Estimated by a model fitted to DFT

ML-predicted HSE06 run on 2H-WS2, Be-on-W substitution neighboring a P-on-S substitution finished: complex binding energy (isolated defects minus complex) for neutral defects = 1.13 eV